Estimates, from a fitted model

Columns: ML-estimated volume per atom [Å³]; ML-estimated bulk modulus [GPa]; ML-estimated heat conductivity [W/m·K]; ML-estimated highest zone-center phonon frequency [cm⁻¹]
Rb2Sr2S3O12 (P213): 15.4, 36.4, 1.16, 1200
Pb$_2$N$_2$S$_3$O$_4$: 16.8, 36.6, 1.10, 1300
CeTe$_2$Ni$_3$: 19.0, 80, 3.31, 230
KB9Pd14: 12.4, 164, 19.8, 690
RbSc$_2$F$_7$: 14.7, 61, 2.86, 560
BaClBr: 31, 31.6, 1.05, 170
Cs2F11MoSb: 18.6, 13.5, 0.60, 720
Cs$_3$LaPd$_2$Br$_{10}$: 36, 14.7, 0.478, 240
CdH$_{10}$C$_4$N$_2$I$_4$F$_6$: 15.7, 10.3, 1.00, 3100
TmSi3Ir: 16.6, 143, 18.3, 440
Ta$_2$MoO$_8$ (P1): 14.1, 100, 2.76, 1000
Sb$_2$H$_6$C$_3$SeF$_{14}$: 13.0, 10.5, 0.85, 2400
CaGe$_2$As$_2$: 23, 59, 3.30, 250
KFeCuAs$_2$O$_8$ (P2$_1$/c): 13.5, 56, 2.68, 950
Se7C8FePb3N5: 22, 18.2, 1.37, 2000
P2H14C4I4O7: 14.4, 10.6, 1.18, 3200
B$_{18}$H$_{10}$O$_2$: 9.4, 21.5, 8.8, 3000
NaAs$_4$IO$_6$: 17.5, 29.2, 2.27, 790
Rb$_2$NiH$_4$(SO$_5$)$_2$: 12.4, 32.8, 1.61, 2600
Sr2MgV2O8: 13.4, 88, 2.26, 910
TiMnGe (P-62m): 14.7, 131, 6.9, 320
K3Na2SiAs3: 28, 23.5, 1.01, 430
Tm$_2$Fe$_2$Ga (P4/mbm): 18.5, 89, 4.98, 270
CaSb$_2$MoO$_7$: 15.3, 42.6, 1.56, 900